Estimated by a model fitted to DFT

SiC, 0 state of the interstitial Cd atom, 4H by estimated r2SCAN => long-range migration barrier 1.13 eV